Estimated by a model fitted to DFT

tetragonal CuAl$_2$(101) on cubic Cr(100)
functional: ML-predicted r2SCAN+rVV10
work of separation: 3.09 J/m²

cubic Rh(110) on orthorhombic GaO$_2$H(100)
functional: ML-predicted r2SCAN+rVV10
remark: this method failed a lab check: work of separation
work of separation: 0.85 J/m²

cubic Na(110) on hexagonal Ru(10$\bar{1}$0)
functional: ML-predicted r2SCAN+rVV10
work of separation: 1.77 J/m²

cubic Al(100) on orthorhombic Ta$_5$B$_6$(111)
functional: ML-predicted r2SCAN+rVV10
work of separation: 3.19 J/m²

cubic V(110) on rhombohedral MoB$_2$(10$\bar{1}$1)
functional: ML-predicted r2SCAN+rVV10
work of separation: 5.72 J/m²

orthorhombic ZrGe$_2$(021) on hexagonal SrCuAs(11$\bar{2}$0)
functional: ML-predicted r2SCAN+rVV10
remark: this method failed a lab check: work of separation
work of separation: 1.19 J/m²

tetragonal MnPt(101) on orthorhombic PtGe$_2$(010)
functional: ML-predicted r2SCAN+rVV10
work of separation: 2.55 J/m²

orthorhombic V$_3$B$_4$(112) on cubic Na(100)
functional: ML-predicted r2SCAN+rVV10
work of separation: 1.17 J/m²

NiAl(110) on LaInO3(100) (orthorhombic perovskite structure)
functional: ML-predicted r2SCAN+rVV10
remark: this method failed a lab check: a work of adhesion's change between two substrates
work of separation: 1.67 J/m²

F-43m SiGe(110) on F-43m ErAuSn(110)
functional: ML-predicted r2SCAN+rVV10
work of separation: 2.13 J/m²

I4/mcm Cr5B3(101) on P4/nmm LaOF(100)
functional: ML-predicted r2SCAN+rVV10
remark: this method failed a lab check: work of separation
work of separation: 1.55 J/m²

hexagonal ZrTe(10$\bar{1}$0) on cubic ScSb(100)
functional: ML-predicted r2SCAN+rVV10
work of separation: 0.34 J/m²

P42/mnm MgH2(101) on Pnma YAlO3(110)
functional: ML-predicted r2SCAN+rVV10
work of separation: 1.6 J/m²

cubic Nb$_3$Sn(111) on cubic La(111)
functional: ML-predicted r2SCAN+rVV10
work of separation: 2.73 J/m²

tetragonal CuGaTe$_2$(110) on cubic CdSe(110)
functional: ML-predicted r2SCAN+rVV10
work of separation: 0.93 J/m²

orthorhombic AlGaN$_2$(100) [wurtzite (11-20)] on rhombohedral MnTiO$_3$(01$\bar{1}$2)
functional: ML-predicted r2SCAN+rVV10
work of separation: 3.17 J/m²